# A fitted model's guesses for real and hypothetical materials (not first-principles results)

Ba2SrZr2Se7 (P1) | ML-r2SCAN | conduction-band effective mass: 0.41 mₑ
GeSi15C16 (Pmm2) | ML-r2SCAN | conduction-band effective mass: 0.38 mₑ
CrVPO6 (P4_2nm) | ML-r2SCAN+U | conduction-band effective mass: 3.8 mₑ
Hg3(PO4)Cl (P2_13) | ML-r2SCAN | conduction-band effective mass: 1.18 mₑ
H20Se11S22 (Cmcm) | ML-r2SCAN+rVV10 | conduction-band effective mass: 1.73 mₑ
C13H13NO (P-1) | ML-r2SCAN+rVV10 | conduction-band effective mass: 5.6 mₑ
LiBiS2 (P3m1) | ML-HSE06 with spin-orbit coupling where it matters, over all directions | conduction-band effective mass: 0.36 mₑ
BiAlSeCl4 (I-4) | ML-r2SCAN+rVV10 | conduction-band effective mass: 2.8 mₑ
C6H15Br2O (P-1) | ML-r2SCAN+rVV10 | conduction-band effective mass: 1.92 mₑ
ZnSn2F6 (C2/c) | ML-r2SCAN+U | conduction-band effective mass: 1.12 mₑ
C13H14BrNO (P2_1) | ML-r2SCAN+rVV10 | conduction-band effective mass: 5.7 mₑ
Sr5Sb5O13 (C2) | ML-r2SCAN | conduction-band effective mass: 1.65 mₑ
NiBaTi2O6 (C2/c) | ML-r2SCAN | conduction-band effective mass: 10.3 mₑ
Mg2Zn3NiAg6F18 (P2_1/c) | ML-r2SCAN+U | conduction-band effective mass: 0.48 mₑ
Tl2Cd2TeO6 (C2/m) | ML-r2SCAN | conduction-band effective mass: 0.43 mₑ
GaGeSb3OsS7 (P2_1/m) | ML-r2SCAN+rVV10 | conduction-band effective mass: 0.54 mₑ
RaCa7Ti8O24 (R-3) | ML-r2SCAN | conduction-band effective mass: 1.71 mₑ
Bi6Te4Se3S2 (Pmmn) | ML-r2SCAN | conduction-band effective mass: 0.219 mₑ
Rb3Bi2YSe6 (C2/m) | ML-r2SCAN+rVV10 | conduction-band effective mass: 0.44 mₑ
Nd2Ni3Cr(PO4)6 (R3) | ML-r2SCAN+U | conduction-band effective mass: 11.4 mₑ
silver orthosilicate (P4_2/n) | ML-r2SCAN | conduction-band effective mass: 0.83 mₑ
CdPtI6 (C2/m) | ML-r2SCAN+U+rVV10 | conduction-band effective mass: 0.91 mₑ
Ba3SrH6F2 (Cc) | ML-r2SCAN | conduction-band effective mass: 1.09 mₑ
Li4Ba3P4 (Immm) | ML-r2SCAN | conduction-band effective mass: 0.55 mₑ
MgB2O(OH)6 (Pc) | ML-r2SCAN | conduction-band effective mass: 0.56 mₑ
Mn2SiC (R-3m) | ML-r2SCAN | conduction-band effective mass: 1.10 mₑ
Cs3K3Eu2Si4O14 (P6_3/mmc) | ML-r2SCAN | conduction-band effective mass: 17.0 mₑ
KAgZn2As2Se6 (I222) | ML-r2SCAN+rVV10 | conduction-band effective mass: 0.82 mₑ
CuCd2GaS4 (I-4) | ML-r2SCAN, without spin-orbit coupling, over all directions | conduction-band effective mass: 0.166 mₑ
RbFe2P2H3O8 (P1) | ML-r2SCAN+U | conduction-band effective mass: 14.7 mₑ
K3AgMo2O8 (P-3m1) | ML-r2SCAN | conduction-band effective mass: 6.1 mₑ
Cs2NaIr(CN)6 (P-1) | ML-r2SCAN | conduction-band effective mass: 7.3 mₑ